Crystal & Functional & Free energy of grain boundary segregation [eV] \\
\hline
Mn in Al at 650 K & ML-r²SCAN & -0.09 \\
Br-doped Ag at 750 K & ML-r²SCAN & -0.50 \\
Zr-doped Al at 800 K & ML-r²SCAN & -0.43 \\
Ru in Al at 500 K & ML-r²SCAN & -0.48 \\
Mo in Ti at 400 K & ML-r²SCAN & -0.39 \\
C-doped Co at 450 K & ML-r²SCAN & -0.69 \\
Nb-doped Pt at 800 K & ML-r²SCAN & -0.05 \\
S-doped Co at 550 K & ML-r²SCAN & -1.06 \\
Li-doped Al at 600 K & ML-r²SCAN & -0.21 \\
B in Al at 550 K & ML-r²SCAN & -0.82 \\
Ni in Au at 850 K & ML-r²SCAN & -0.18 \\
Cl-doped W at 550 K & ML-r²SCAN & -2.81 \\
Cd-doped Cu at 900 K & ML-r²SCAN & -0.49 \\
Li-doped Cu at 500 K & ML-r²SCAN & -0.25 \\
Nb-doped Pt at 500 K & ML-r²SCAN & -0.08 \\
Ge-doped Co at 600 K & ML-r²SCAN & -0.32 \\